Surrogate-model predictions

[ML-estimated r2SCAN+rVV10] Fm-3m BaS(100) on P63mc BeO(11-20): work of separation = 0.6 J/m^2
[ML-estimated r2SCAN+rVV10] ScNi₂ (100)/PbTe (100) stack (remark: this method failed a lab check: work of separation): work of separation = 2 J/m^2
[ML-estimated r2SCAN+rVV10] IrO₂ (100)/CuInTe₂ (110) stack (remark: this method failed a lab check: work of separation): work of separation = 1.5 J/m^2
[ML-estimated r2SCAN+rVV10] Cmmm BiTi8O7(010) on Fm-3m LaSe(100): work of separation = 1.5 J/m^2
[ML-estimated r2SCAN+rVV10] Ama2 Sr2SnS4(100) on Fm-3m LiI(110): work of separation = 0.7 J/m^2
[ML-estimated r2SCAN+rVV10] Nb₃Ge (110)/hexagonal CdSe (112̄0) stack (remark: this method failed a lab check: work of separation): work of separation = 2 J/m^2
[ML-estimated r2SCAN+rVV10] Bi₂Ru₂O₇ (111)/MgAg (111) stack: work of separation = 2.6 J/m^2
[ML-estimated r2SCAN+rVV10] P-31m Ta2N(11-2-1) on I4/mcm TiSb2(110): work of separation = 2.7 J/m^2
[ML-estimated r2SCAN+rVV10] LiH (100)/BaZnF₄ (010) stack: work of separation = 0.6 J/m^2
[ML-estimated r2SCAN+rVV10] Rh (111) on a KCl (001) substrate (remark: this method failed a lab check: a work of adhesion's change between two substrates): work of separation = 0.5 J/m^2
[ML-estimated r2SCAN+rVV10] Ta₂AlC (0001)/MnPt (001) stack: work of separation = 4.6 J/m^2
[ML-estimated r2SCAN+rVV10] Cd(0001) on Mo2N(100) (anti-anatase structure) (remark: this method has passed no lab check, and failed one on pairs that react): work of separation = 1.8 J/m^2
[ML-estimated r2SCAN+rVV10] P-3m1 Ta2C(01-11) on R-3m SrSn2As2(0001): work of separation = 1.3 J/m^2
[ML-estimated r2SCAN+rVV10] Gd₂BiO₂ (001)/CaHI (001) stack (remark: this method failed a lab check: work of separation): work of separation = 0.8 J/m^2
[ML-estimated r2SCAN+rVV10] Y (0001) on a VC (110) substrate (remark: this method has passed no lab check, and failed one on pairs that react): work of separation = 4.4 J/m^2
[ML-estimated r2SCAN+rVV10] Ge (111)/PbTi₃O₇ (001) stack: work of separation = 1.3 J/m^2
[ML-estimated r2SCAN+rVV10] ZrC (100)/Sr (101̄1) stack: work of separation = 1.4 J/m^2
[ML-estimated r2SCAN+rVV10] Fddd RuAl2(001) on Pnma PbBr2(001): work of separation = 0.9 J/m^2
[ML-estimated r2SCAN+rVV10] AlGaAs₂ (100) [zincblende (110)]/ZnAl₂O₄ (110) stack: work of separation = 1.7 J/m^2
[ML-estimated r2SCAN+rVV10] FeCo (110)/LaOS (111) stack (remark: this method failed a lab check: work of separation): work of separation = 1.3 J/m^2
[ML-estimated r2SCAN+rVV10] Ru (101̄0)/BaAu₂O₄ (110) stack (remark: this method failed a lab check: work of separation): work of separation = 2.4 J/m^2
[ML-estimated r2SCAN+rVV10] NiSi (111)/VH₂ (110) stack: work of separation = 2.9 J/m^2
[ML-estimated r2SCAN+rVV10] Mo₂GaC (101̄2)/NiS (112̄0) stack: work of separation = 2.1 J/m^2
[ML-estimated r2SCAN+rVV10] B₁₃C₂ (011̄2)/bcc W (110) stack: work of separation = 5.3 J/m^2
[ML-estimated r2SCAN+rVV10] Fm-3m LiI(100) on I4/mmm K2HgO2(001): work of separation = 0.2 J/m^2
[ML-estimated r2SCAN+rVV10] TiRe (110)/ScSi (111) stack: work of separation = 4.3 J/m^2
[ML-estimated r2SCAN+rVV10] Fm-3m LaMg3(110) on Pnnm RuP2(010) (remark: this method failed a lab check: work of separation): work of separation = 2.6 J/m^2
[ML-estimated r2SCAN+rVV10] HfSiO₄ (101)/Li₃Sb (110) stack: work of separation = 1.6 J/m^2
[ML-estimated r2SCAN+rVV10] Ni₃N (0001)/fcc Co (111) stack: work of separation = 4.3 J/m^2
[ML-estimated r2SCAN+rVV10] NbAu₂ (101̄1)/Zr₃O (101̄1) stack: work of separation = 3.4 J/m^2
[ML-estimated r2SCAN+rVV10] ZnPtF₆ (011̄2)/CaTiO₃ (100) stack: work of separation = 1.2 J/m^2
[ML-estimated r2SCAN+rVV10] Cmcm TaB(010) on Fm-3m CoSi2(110): work of separation = 4.9 J/m^2